Throughout this document, values are a machine-learned model's estimates of what the named functional would produce, not calculations or measurements. Some random noise has been added.

The entry for a substitutional Se atom sitting between the TiNi2Ga film and the Si(001) surface (remark: an idealized interface) records the ML-predicted r2SCAN interface segregation energy (lowest-energy interface site minus semiconductor bulk site) as -2.9 eV.
Our ML-predicted r2SCAN estimate of the segregation energy (dopant energy at the best interface site minus that inside the semiconductor) for the Zn-on-Ge substitution at the interface between Hf and Ge(001) (remark: an idealized interface) is about -1.7 eV.
What does ML-predicted r2SCAN give for the best-site segregation energy (interface minus semiconductor interior) of H at an interstitial site at the plane of contact between Au3Zn and Si(111) (remark: an idealized interface)? about -0.8 eV.
[ML-predicted r2SCAN] The bulk-to-interface segregation energy for a single Ni interstitial at the interface that Si(001) forms with Mo (remark: an idealized interface) is -1.4 eV.
The interfacial segregation energy that ML-predicted r2SCAN assigns to Sn occupying one Si site at the plane of contact between Ti3Pt5 and Si(110) (remark: an idealized interface) is -0.3 eV.
System: the Al_i defect at the boundary between Si(110) and a film of SrGe (remark: an idealized interface); functional: ML-predicted r2SCAN; bulk-to-interface transfer energy (dopant energy at the best interface site minus that in the semiconductor): -2.6 eV.
ML-predicted r2SCAN puts the segregation energy per atom (most stable interface position minus a position inside the semiconductor) for In on Ge(110) with Be on a host lattice site at the interface (remark: an idealized interface) at -0.09 eV.
For the Mo_i defect in the interfacial region of RuO2/Si(001) (remark: an idealized interface), we find the ML-predicted r2SCAN segregation energy (best interface site versus semiconductor bulk, negative values favour pile-up) to be -0.7 eV.
The ML-predicted r2SCAN prediction for the interfacial segregation energy of one Sc atom in an interstitial position at the junction of Er5Si3 (Mn5Si3 type) and Ge(001) (remark: an idealized interface) is -2.88 eV.
When the Hf interstitial at the boundary between Ge(111) and a film of Er5Si3 (remark: an idealized interface) is treated with ML-predicted r2SCAN, the bulk-to-interface transfer energy (dopant energy at the best interface site minus that in the semiconductor) is -2.84 eV.
The energy of segregation (dopant at the optimal interface site minus dopant in the semiconductor) for In on the Si sublattice at the plane of contact between V3Sn and Si(111) (remark: an idealized interface), according to ML-predicted r2SCAN, is -1.0 eV.
The ML-predicted r2SCAN functional places the dopant segregation energy (positive if the dopant prefers the semiconductor interior to every interface site) for ZrGe2 on SiGe(110) with a single Hf interstitial at the interface (remark: an idealized interface) at -2.1 eV.
If you need the segregation energy (negative when the best interface site is more stable than a site inside the semiconductor) for an interface between Sc3Si5 (AlB2 type with ordered vacancies) and Si(001) containing the C-on-Si substitution (remark: an idealized interface), ML-predicted r2SCAN gives -0.2 eV.
Property: best-site segregation energy (interface minus semiconductor interior); system: As occupying one Si site where PdGa5 meets Si(110) (remark: an idealized interface); ML-predicted r2SCAN value: -1.2 eV.
With the ML-predicted r2SCAN functional, the segregation energy (energy change on moving the dopant from inside the semiconductor to its most stable interface site) for Ru at an interstitial site sitting between the Zr2Si film and the Ge(001) surface (remark: an idealized interface) works out to -3.61 eV.
